Neural-network predictions for real and hypothetical materials.

Q: What does ML-HSE06+SOC give for SiGe (Ge fraction 0.5)/SiGe (Ge fraction 0.6875), strained to Si (001) (remark: this method failed a lab check)?
A: The conduction band offset ΔEc (positive if lower in Si₀.₅Ge₀.₅) is 0.1 eV.

Task: estimate the ML-r2SCAN+rVV10 with HSE06 band edges result for F_S in SrCdS₂ (strontium cadmium sulfide) (space group P6₃mc) (under the most favorable growth conditions for the defect) (remark: further charges may be stable).
Answer: energy of defect formation with the Fermi level at the gap centre 0.8 eV

Q: What does ML-r2SCAN give for the (001) PmMoO₄Cl surface (space group C2/m) (from the bulk band edges) (remark: 4f levels left out)?
A: The ionisation energy is 8.5 eV.

Q: What does ML-r2SCAN+rVV10 with HSE06 band edges give for the tetragonal Cu₂ZnSiTe₄(001)/trigonal BaMg₂Bi₂(101̄1) heterojunction?
A: The valence band offset ΔEv (positive if lower in BaMg₂Bi₂) is -0.8 eV.

Task: estimate the ML-r2SCAN result for the largely disordered BeW/a-ZrO₂ interface, with 7 O/nm² at the interface (remark: a learned potential made the glass).
Answer: rigid work of separation 2.7 J m-2

Q: What does ML-r2SCAN and HSE06 give for Rb₄HfO₄ (rubidium hafnium oxide) (space group P1̄)?
A: The high-frequency dielectric constant is 2.7.

Q: What does ML-r2SCAN give for intermetallic W₇Ta₄Cr (space group P1)?
A: The ωp is 5.2 eV.

Task: estimate the ML-r2SCAN result for the Zr₃Mg/a-Al₂O₃ interface, with 2 O/nm² at the interface (remark: a learned potential made the glass; this method failed a lab check).
Answer: effective work function 3.5 eV

Q: What does ML-HSE06 with spin-orbit coupling where it matters, over all directions give for BaNaAlCd₂Te₄S₈ (space group P2₁) (carriers: electrons)?
A: The electron effective mass is 0.8 m_e.

Q: What does ML-r2SCAN+rVV10 give for C₅H₄CdN₁₀ (space group P1̄)?
A: The electron effective mass is 7 m_e.

Q: What does ML-r2SCAN with HSE06's shift give for amorphous B–Mg–O–N (35.7 at.% B, 7.8 at.% Mg, 46.9 at.% O and 9.6 at.% N) (remark: a learned potential made the glass; this method failed a lab check)?
A: The predicted Tauc gap is 5.9 eV.

Task: estimate the ML-r2SCAN result for Al₂In₂NiP₄Se₄S₆ (space group P4̄2m).
Answer: G 14 GPa

Task: estimate the ML-r2SCAN result for NiSi₃ (nickel silicide) (space group C2/c).
Answer: ΔHf -0.1 eV per atom

Task: estimate the ML-r2SCAN+rVV10 result for monolayer Bi2Te3 on Nb(100).
Answer: unrelaxed W_sep 4.2 J m-2

Task: estimate the ML-HSE06 result for Cu₃(SO₃)₂N₂ (space group C2/m).
Answer: high-frequency dielectric constant 3.3

Q: What does ML-r2SCAN give for La3MoO6 (space group R-3)?
A: The static dielectric constant κ is 15.

Task: estimate the ML-r2SCAN+rVV10 with HSE06 band edges result for the hexagonal MoSe₂(0001)/tetragonal CuGaSe₂(110) heterojunction.
Answer: valence band offset ΔEv (positive if lower in CuGaSe₂) 0.2 eV

Task: estimate the ML-HSE06+SOC result for InAlAs (In fraction 0.6875)/CdSSe (Se fraction 0.3125), strained to In₀.₈₇₅Ga₀.₁₂₅P (001) (remark: this method failed a lab check).
Answer: valence band offset ΔEv (positive if lower in CdS₀.₆₈₇₅Se₀.₃₁₂₅) 1.1 eV

Task: estimate the ML-r2SCAN result for the (101̄) In₂GeSe₄ surface (space group C2/m).
Answer: r2SCAN-calculated adsorption energy E_ads for CO -0.3 eV

Q: What does ML-r2SCAN give for amorphous Ni69P31 (remark: a learned potential made the glass)?
A: The density is 7.4 g/cm3.

Task: estimate the ML-r2SCAN result for the (11-20) surface of Cu6ZnGa (space group P-6m2).
Answer: surface energy σ 1.5 J m-2

Q: What does ML-r2SCAN give for Ir and Sc on each other's sites in Sc6IrO12 (space group R-3) (charge: 0)?
A: The energy cost of swapping two nearby atoms is 1.6 eV.

Q: What does ML-r2SCAN+rVV10 with HSE06 band edges give for a Cd(0001) coating on Sr-terminated SrZrO₃(010) (orthorhombic perovskite structure)?
A: The n-SBH is 2.1 eV.

Q: What does ML-r2SCAN give for intermetallic Ba₂Au₂V (space group P4/mnc)?
A: The G is 14 GPa.

Task: estimate the ML-r2SCAN result for NaTlCd₂Te₄ (sodium thallium cadmium telluride) (space group I4̄2m).
Answer: clamped-ion permittivity ε∞ computed with the r2SCAN functional 7.8

Task: estimate the ML-r2SCAN+rVV10 result for monoclinic Mg₃P₂O₈(011)/cubic PbSe(110), fit 3 (remark: this method failed a lab check).
Answer: ideal work of separation 0.4 J m-2

Task: estimate the ML-r2SCAN+rVV10 result for K2InTeSn4 (space group P-1).
Answer: G 12 GPa

Q: What does an ML model of the study of adsorption in HSE06 (starting from r2SCAN's structures) give for the (01-12) surface of ZnCN2 (space group R-3m)?
A: The ΔE_S* (HSE06) is 1.3 eV.

Q: What does ML-HSE06+SOC give for InAlSb (In fraction 0.5625)/InSb, strained to In₀.₅₆₂₅Al₀.₄₃₇₅Sb (001) (remark: this method failed a lab check)?
A: The conduction band offset ΔEc (positive if lower in In₀.₅₆₂₅Al₀.₄₃₇₅Sb) is -0.5 eV.

Q: What does ML-r2SCAN+rVV10 with HSE06 band edges give for monolayer PbI2 on Y(0001) (remark: this method failed a lab check)?
A: The n-SBH is 1.2 eV.

Q: What does ML-r2SCAN+rVV10 give for Fm-3m Mg2Ge(110) on Fmmm Cs2P3(001) (remark: this method failed a lab check)?
A: The ideal work of separation is 0.3 J m-2.

Task: estimate the ML-r2SCAN result for B₄O₅ (space group P1̄).
Answer: ΔHf -2.3 eV per atom